Output of a DFT surrogate for real and hypothetical materials

TiIrSb (110) surface in F4̄3m, from the bulk band edges by ML-DFT-r2SCAN -> E_vac − E_VBM 4.53 eV
CoPtF₆ (011̄2) surface in R3̄, from the bulk band edges by ML-DFT-HSE06 -> E_vac − E_VBM 9.30 eV
Mg₄As₂O₉ (101̄4) surface in P3̄c1, from the bulk band edges by ML-DFT-r2SCAN -> E_vac − E_VBM 7.44 eV
BaNbO2(PO4) in P21/c, (001) surface, from the bulk band edges by ML-DFT-HSE06 -> E_vac − E_VBM 8.13 eV
CaZn2Ni3F12 in P-1, (1-11) surface, from the bulk band edges by ML-DFT-HSE06 -> E_vac − E_VBM 8.88 eV
SrB2O4 in C2/c, (110) surface, from the bulk band edges by ML-DFT-r2SCAN -> E_vac − E_VBM 6.58 eV
GaHfF₅ (110) surface in C2/c, from the bulk band edges by ML-DFT-HSE06 -> E_vac − E_VBM 7.45 eV
GdGaAl2O6 in C2/c, (100) surface, from the bulk band edges by ML-DFT-r2SCAN -> E_vac − E_VBM 7.59 eV
Zn₂Gd₂O₅ (112̄0) surface in R3m, from the bulk band edges by ML-DFT-r2SCAN -> E_vac − E_VBM 4.77 eV
Ag₂SiSe₂S (510) surface in Cmc2₁, from the bulk band edges by ML-r2SCAN+rVV10 -> E_vac − E_VBM 5.71 eV
HgPuV2O8 in C2/m, (100) surface, from the bulk band edges by ML-r2SCAN+U -> E_vac − E_VBM 7.58 eV
Rb₃PO₄ (011) surface in Pnma, from the bulk band edges by ML-DFT-HSE06 -> E_vac − E_VBM 4.84 eV
PbCrF₅ (010) surface in P2₁2₁2₁, from the bulk band edges by ML-DFT-HSE06 -> E_vac − E_VBM 8.30 eV
BaFe₂GeSe₆ (110) surface in P4/ncc, from the bulk band edges by ML-DFT-HSE06 -> E_vac − E_VBM 5.71 eV
MgCdZn2S4 in P-4m2, (102) surface, from the bulk band edges by ML-DFT-r2SCAN -> E_vac − E_VBM 6.38 eV
BiMoO₄ (010) surface in Pmc2₁, from the bulk band edges by ML-DFT-HSE06 -> E_vac − E_VBM 5.76 eV
LiCuMnGeO4 in I-4, (310) surface, from the bulk band edges by ML-r2SCAN+U -> E_vac − E_VBM 4.72 eV
Fr₆Li₃ScCd₃Sb₆ (001) surface in Pnma, from the bulk band edges by ML-r2SCAN+rVV10 -> E_vac − E_VBM 2.00 eV
Mg₃Cu₂O₅ (001) surface in Immm, from the bulk band edges by ML-DFT-r2SCAN -> E_vac − E_VBM 4.09 eV
SrTm₂S₄ (011) surface in Pnma, from the bulk band edges by ML-DFT-HSE06 (remark: 4f levels left out) -> E_vac − E_VBM 6.40 eV
CaHfO₃ (011̄2) surface in R3̄, from the bulk band edges by ML-DFT-r2SCAN -> E_vac − E_VBM 5.73 eV
ordered In₀.₄Al₀.₆As (010) surface in Cmc2₁, from the bulk band edges by ML-DFT-HSE06 -> E_vac − E_VBM 5.52 eV
Rb₂AgO(NO₃) in P2₁, (100) surface plane, from the bulk band edges by ML-DFT-r2SCAN -> E_vac − E_VBM 3.92 eV
Cs₂Bi₂Al₂O₇ (011̄1) surface in P3̄m1, from the bulk band edges by ML-DFT-HSE06 -> E_vac − E_VBM 5.92 eV
AlP in P63mc, (10-10) surface, from the bulk band edges by ML-DFT-HSE06 -> E_vac − E_VBM 6.12 eV
GeW₁₈S₃₅ (011̄1) surface in P3m1, from the bulk band edges by ML-DFT-HSE06 -> E_vac − E_VBM 5.29 eV
Ba₂NF (100) surface in Fd3̄m, from the bulk band edges by ML-DFT-r2SCAN -> E_vac − E_VBM 2.00 eV
Zn₃V₄(PO₄)₆ (001) surface in P1̄, from the bulk band edges by ML-DFT-HSE06 -> E_vac − E_VBM 6.85 eV
Mg₃MnS₄ (221) surface in P4̄3m, from the bulk band edges by ML-DFT-r2SCAN -> E_vac − E_VBM 6.22 eV
Ga₃CuHg₃As₈Se₂ (110) surface in Cm, from the bulk band edges by ML-r2SCAN+rVV10 -> E_vac − E_VBM 4.89 eV
Rb10Ba5Ce5S12O8 in Pmn21, (010) surface, from the bulk band edges by ML-DFT-HSE06 -> E_vac − E_VBM 3.84 eV
MgAlBiO₄ (100) surface in Pnma, from the bulk band edges by ML-DFT-r2SCAN -> E_vac − E_VBM 4.99 eV